ML-r2SCAN meta-GGA predicts that BaFe(SeO3)2 (No. 15) has a vibrational Helmholtz free energy at 200 K of 41.7 meV atom⁻¹.